Estimates, from a fitted model

# ML-estimated static dielectric constant
GdAlF$_6$ | 5.7
Bi$_{0.1}$Nd$_{0.9}$VO$_4$ | 14
Y$_{0.45}$Bi$_{0.55}$PO$_4$ | 17
Cd$_3$HgS$_4$ | 10
BaTa2Y2O9 | 30
ErZrPO$_6$ | 13
SrS2O7 | 6.4
Zn$_4$Fe$_6$O$_{13}$ | 15